1. β-Al₀.₅Ga₁.₅O₃–β-Al₀.₂₅In₀.₂₅Ga₁.₅O₃ heterointerface (substrate: β-Al₀.₇₅Ga₁.₂₅O₃(2̄01)): an ML model of a dielectric-dependent hybrid + SOC (remark: this method failed a lab check) hole barrier from the first layer into the second -0.2 eV
2. LaAl0.75Sc0.25O3/SrSnO3 on PbSnO3(001): an ML model of a dielectric-dependent hybrid + SOC (remark: this method failed a lab check) hole barrier from the first layer into the second 0.6 eV
3. PbZr₀.₂₅Hf₀.₇₅O₃–CaZrO₃ heterointerface (substrate: SrTiO₃(001)): an ML model of a dielectric-dependent hybrid + SOC (remark: this method failed a lab check) hole barrier from the first layer into the second 1.2 eV
4. LaScO₃–BiYO₃ heterointerface (substrate: KNbO₃(001)): an ML model of a dielectric-dependent hybrid + SOC (remark: this method failed a lab check) hole barrier from the first layer into the second -1.1 eV
5. CaHfO₃–La₀.₅Bi₀.₅ScO₃ heterointerface (substrate: La₀.₅Y₀.₅Al₀.₅Sc₀.₅O₃(001)): an ML model of a dielectric-dependent hybrid + SOC (remark: this method failed a lab check) hole barrier from the first layer into the second -1.3 eV
6. LaAl₀.₇₅Sc₀.₂₅O₃–PbZr₀.₂₅Ge₀.₇₅O₃ heterointerface (substrate: KTaO₃(001)): an ML model of a dielectric-dependent hybrid + SOC (remark: this method failed a lab check) hole barrier from the first layer into the second -0.8 eV
7. β-In₀.₂₅Ga₁.₇₅O₃–β-Al₁.₂₅Ga₀.₇₅O₃ heterointerface (substrate: β-In₀.₅Lu₁.₅O₃(2̄01)): an ML model of a dielectric-dependent hybrid + SOC (remark: this method failed a lab check) hole barrier from the first layer into the second 0.2 eV
8. KTaO₃–Ba₀.₅Sr₀.₅TiO₃ heterointerface (substrate: SrTiO₃(001)): an ML model of a dielectric-dependent hybrid + SOC (remark: this method failed a lab check) hole barrier from the first layer into the second -0.5 eV